| formula | space group | system | theory | remark | (0/+) thermodynamic transition level above the valence band edge [eV] |
|---|---|---|---|---|---|
| I1 La1 O9 P2 | Pbcm, No. 57 | hydrogen interstitial (Hᵢ) | ML-DD-RSH-CAM | further charges may be stable | 4.07 |